Values estimated by a neural network for real and hypothetical materials (not first-principles results):

tetragonal TaPt₁₂Sn₃ in P4/mmm, tetragonal
functional: ML-DFT-r2SCAN
estimated band-gap energy: 0.00 eV